Machine-learning estimates, not calculations

[surrogate r2SCAN+rVV10] film of body-centered tetragonal In(001) on cubic Ca(111): work of separation = 1.6 J/m2
[surrogate r2SCAN+rVV10] film of C15 ScNi2(100) on tetragonal FePt(001): work of separation = 4.2 J/m2
[surrogate r2SCAN+rVV10] film of body-centered tetragonal In(110) on CrB-type NiB(010): work of separation = 1.9 J/m2
[surrogate r2SCAN+rVV10] film of orthorhombic W2C(010) on CaCu5-type ThIr5(0001): work of separation = 5.6 J/m2
[surrogate r2SCAN+rVV10] film of orthorhombic TiGe2(001) on cubic KCl(100) (remark: this method failed a lab check: work of separation): work of separation = 0.4 J/m2
[surrogate r2SCAN+rVV10] film of cubic LaSe(100) on tetragonal NbAs(101): work of separation = 2.1 J/m2
[surrogate r2SCAN+rVV10] film of tetragonal Pt3Ge(112) on cubic Ge(100) (remark: this method failed a lab check: work of separation): work of separation = 2.4 J/m2
[surrogate r2SCAN+rVV10] Pm-3m NbRh3(100) on C2/m NbTe2(20-1): work of separation = 2 J/m2